formula	space group	theory	below-gap reflectance
rhombohedral B1 Cl2 K1 O3 Zn2	#155	ML-HSE06	0.044
SnAs2O6	C2/m	ML-r²SCAN+U and HSE06	0.12
monoclinic Gd1 O3 Rb3	#12	ML-r2SCAN	0.08
MgSe	Fm-3m	ML-HSE06	0.17
tetragonal Br9 Cu1 Fe2 Rb3	#140	ML-HSE06	0.14
orthorhombic B2 Li2 Se5	#21	ML-r2SCAN	0.16
orthorhombic Cd1 S2 Se1 Zn2	#36	ML-HSE06	0.16
tetragonal Hf1 Ra2 Se4	#139	ML-r²SCAN and r²SCAN+rVV10	0.20
rhombohedral Ge3 In10 Mg5 O30 Si2	#146	ML-r2SCAN	0.10
triclinic In2 S3 Te1 Zn1	#1	ML-HSE06	0.18
orthorhombic Nb2 Ni1 O9 W1	#31	ML-r²SCAN+U and HSE06	0.14
rhombohedral Ce1 F6 Sr1	#148	ML-r2SCAN	0.040
monoclinic Be1 Br5 Ca1 K1	#15	ML-HSE06	0.065
CdHgTe2	R3m	ML-r²SCAN and r²SCAN+rVV10	0.29
monoclinic MgH12C14	#11	ML-r2SCAN	0.07
LiSr2CuN2	P42/mnm	ML-HSE06	0.17
KLiBeF4	P63	ML-r2SCAN	0.024
orthorhombic Au1 Bi1 O3	#62	ML-r2SCAN	0.22
orthorhombic Ge2 Mg6 Si1	#71	ML-r2SCAN	0.32
Mg7Zn8CdS2O14	R3m	ML-HSE06	0.10
orthorhombic Hf2 O5 Sr1	#63	ML-r2SCAN	0.10
K6LaHf2HF16	Ibam	ML-HSE06	0.032
orthorhombic C1 Te1	#62	ML-r²SCAN and r²SCAN+rVV10	0.21
orthorhombic Ca2 La1 N4 Nb1	#31	ML-HSE06	0.15
cubic strontium selenide (SrSe)	#216	ML-HSE06	0.09
cubic F6 K1 Mo1 Rb2	#225	ML-HSE06	0.032
BiSc2AlTe5	P21/m	ML-HSE06	0.28
monoclinic Bi1 Cr1 F1 O4	#12	ML-HSE06	0.11
tetragonal P2 Pu1 S6	#84	ML-HSE06	0.17
Sr6Sn9As6O35	Fd-3m	ML-HSE06	0.12
orthorhombic aluminum monoxycarbide (Al2CO)	#53	ML-HSE06	0.14
hexagonal Ba1 Na1 P1	#194	ML-r²SCAN and r²SCAN+rVV10	0.22